Surrogate-model predictions

Crystal  Symmetry  Case  Functional  Remark  Result
bixbyite In2O3  -  C occupying one O site in the first coordination shell of a single P atom replacing In  estimated HSE06  -  defect-pair binding energy for C_O(+4) + P_In(+2) → C_O–P_In(+6) -0.09 eV
zinc-blende AlAs  -  Si_As substitution beside calcium on the aluminum site  ML-HSE06  -  binding energy of the -1 complex 0.17 eV
monoclinic HfO2  -  sodium substituting for hafnium paired with niobium on the hafnium site  ML-predicted HSE06  -  pair binding energy at total charge 0 0.44 eV
4H-SiC  -  P on Si's site next to Zn on Si's site  estimated HSE06  -  binding energy of the neutral pair 3.32 eV
silicon  -  complex of an interstitial O atom and an interstitial Cu atom at nearest-neighbour separation  ML-predicted HSE06  -  charge-conserving binding energy for Cu_i(0) + O_i(0) → Cu_i–O_i(0) 0.24 eV
Y3Al5O12  Ia-3d  Ge(i) carrying total charge 0, garnet  surrogate r2SCAN  -  migration enthalpy 0.62 eV
zircon-type HfSiO4  -  pair made of a vanadium interstitial and a phosphorus-for-hafnium substitution  ML-HSE  -  association energy ((P_Hf–vanadium_i)′ from P_Hf′ + vanadium_i^×, > 0 is attractive) 3.05 eV
zinc-blende CdTe  -  mobile interstitial F [-1]  ML-estimated HSE06  -  migration energy 0.9 eV
crystalline InGaZnO4, with Ga and Zn ordered in rows  -  Fe on Ga's site next to interstitial Co  ML-predicted HSE06  -  binding energy (positive if they attract) (Fe_Ga(-1) + Co_i(+1) → Fe_Ga–Co_i(0)) 0.77 eV
HfZrO4  Pc  single As atom replacing Zr as a nearest neighbour of In substituting for Hf, an ordered alloy  surrogate HSE06  -  binding energy (positive if they attract) (As_Zr(+1) + In_Hf(0) → As_Zr–In_Hf(+1)) 0.3 eV
α-Al2O3  -  Ta on Al's site next to a vacancy of Al  ML-HSE06  shallow levels aren't counted  position of the +1/0 level above the VBM 1.1 eV
zinc-blende GaAs  -  aluminum substituting for gallium paired with a N_As substitution  ML-predicted HSE06  -  binding energy with pair and constituents neutral 0.27 eV
2H-MoS2  P63/mmc  Cl_S-Mn_i pair  ML-HSE06  -  binding energy (positive if they attract) (Cl_S(0) + Mn_i(0) → Cl_S–Mn_i(0)) 0.59 eV
cuprite Cu2O  -  one Ti atom in place of a host Cu atom directly beside the Co interstitial  ML-HSE06  -  energy lowering upon pairing, Ti_Cu(+1) + Co_i(+1) → Ti_Cu–Co_i(+2) -0.39 eV
h-BN  P63/mmc  Sb occupying one B site in the first coordination shell of a single Mo atom replacing B  surrogate HSE06  -  fixed-charge binding energy for Mo_B(+1) + Sb_B(+1) → Mo_B–Sb_B(+2) 0.04 eV
β-Ga2O3  -  Re substituting for Ga paired with an extra, interstitial F atom  ML-HSE06  -  pair binding energy (Re_Ga(+2) + F_i(-1) → Re_Ga–F_i(+1)) 1.04 eV
CuAu-type InGaAs2  -  Na-on-In substitution in the first coordination shell of substitutional Be on the In site, an ordered alloy  ML-estimated HSE06  -  binding energy for Be_In(-1) + Na_In(0) → Be_In–Na_In(-1) 0.22 eV
β-Si3N4  -  interstitial O atom [+2]  ML-HSE06  -  migration enthalpy 1.58 eV
TaN  P-6m2  Na on N moving with a neighbouring V_N, WC-type  ML-estimated r2SCAN  -  hopping barrier for long-range diffusion 4.38 eV
fcc Ag  -  As_Ag with a neighbouring V_Ag  ML-estimated r2SCAN  -  activation energy for migration 0.53 eV
diamond-cubic Ge  Fd-3m  substitutional S on the Ge site with the Li interstitial as its nearest neighbour  estimated HSE06  -  binding energy (positive if they attract) (between neutral defects) 0.61 eV
wurtzite AlN  P63mc  single Be interstitial adjacent to the Sn_Al substitutional defect  surrogate HSE06  shallow levels aren't counted  transition level above valence band (+1/-1) 4.58 eV
C  Fd-3m  interstitial B atom in charge state +3, diamond-cubic  surrogate r2SCAN  -  hopping barrier for long-range diffusion 1.26 eV
B4 ZnO  -  first-neighbour pair formed by substitutional Fe on the Zn site and substitutional In on the Zn site  ML-estimated HSE06  shallow levels aren't counted  +2/+1 charge-state transition energy above the VBM 1.31 eV
wurtzite BeO  -  nearest-neighbour configuration of a single Ga atom replacing Be and the Ga_O substitutional defect  ML-predicted HSE06  -  E_B (neutral) 5.71 eV
argutite (GeO2)  -  1NN complex of Te at a site normally held by O with K at a site normally held by Ge  ML-HSE06  -  binding energy (attraction positive) for K_Ge(+1) + Te_O(+2) → K_Ge–Te_O(+3) 4.69 eV
MgO  Fm-3m  Sc on the Mg sublattice paired with the I_O substitutional defect at nearest-neighbour distance  estimated HSE06  -  binding energy of the pair in charge state +3 -0.76 eV
wurtzite GaN  -  1NN complex of substitutional B on the Ga site with B substituting for Ga  surrogate HSE06  shallow levels aren't counted  ε(+1/0) − E_V 0.6 eV
zinc-blende InP  -  nearest-neighbor pair of a Zr atom occupying an In site and Sc in place of one In atom  estimated HSE06  -  binding energy, neutral complex from neutral partners 0 eV
anatase TiO2  I41/amd  Re_Ti-Cl_i complex  ML-predicted HSE06  -  neutral-state association energy 0.51 eV
alpha-CaF2  -  Y on the Ca sublattice in the first coordination shell of S on the F sublattice  surrogate HSE06  -  binding energy evaluated at mid-gap 1.08 eV
zinc-blende GaSb  F-43m  O_Sb-Cu_i complex  surrogate HSE06  shallow levels aren't counted  (+2/0) level measured from the valence band maximum 0.06 eV